Neural-network predictions for known or invented materials (not calculations)

formula & space group & system & method & remark & formation energy of the defect with the Fermi level at mid-gap, under growth conditions that favour it [eV] \\
\hline
AgCuHgSnSe$_4$ & No. 82 & interstitial Zn atom ($\mathrm{Zn_{i}}$) & an ML model of the study of a defect (r2SCAN, against HSE06's band edges) & further charges may be stable & 1.03 \\